These calculated values have been blurred a little, so none is exact.

The predicted association energy for neutral defects (energy released on pairing) for the N<sub>Se</sub>–In<sub>Zn</sub> center in ZnSe, using approximate DFT-HSE06, is 3.16 eV.
Q: What is the approximate DFT-r2SCAN association energy for (Ga<sub>In</sub>–Hf<sub>In</sub>)<sup>+1</sup> formed from Ga<sub>In</sub><sup>0</sup> + Hf<sub>In</sub><sup>+1</sup> (energy released on pairing) for Ga on In's site next to Hf on In's site in bixbyite In2O3 (Ia-3)? A: -0.1 eV.
For the total energy with the impurity replacing Ga in the fourth atomic layer of GaAs minus that with it at the main interface site of Zn in place of Al or Ga at the interface of AlAs on GaAs(001) (1.56×10¹⁴ per cm²), approximate DFT-HSE06 yields about 0.02 eV.
As for B_Si in the film at the a-Ti<sub>0.50</sub>(Si,Ge)0.50/Si<sub>0.5</sub>Ge<sub>0.5</sub> interface (sample 1, site 2, neighbors: 2 Ti, 3 Ge, 2 Si), the electron SBH shift with approximate r2SCAN (VASP, relaxed) comes out at about 0.28 eV.
Next is the TiSi<sub>2</sub>(010) (Cmcm)/Ba<sub>2</sub>OTe(001) (P4/nmm) interface (remark: this method failed a lab check: work of separation), where approximate r2SCAN+rVV10 puts the ideal work of separation (W<sub>sep</sub>) at about 1.00 J m-2.
In the approximate DFT-r2SCAN description of diffusion of interstitial S in Al<sub>2</sub>O<sub>3</sub> (C2/m, θ-phase, q=-2), the migration energy (E<sub>m</sub>) parallel to [0 1 0] is about 1.6 eV.
Entry for the V<sub>Ga</sub>–Zn<sub>Ga</sub> center in InGaZnO<sub>4</sub> (P2/m, an ordered alloy) (remark: the host may rearrange around Zn_Ga–v_Ga(-1); the host may rearrange around v_Ga(0); v_Ga can rearrange into a lower defect): approximate PBE0 association energy for (Zn<sub>Ga</sub>–V<sub>Ga</sub>)<sup>-1</sup> formed from Zn<sub>Ga</sub><sup>-1</sup> + V<sub>Ga</sub><sup>0</sup> (energy released on pairing) = 0.25 eV.
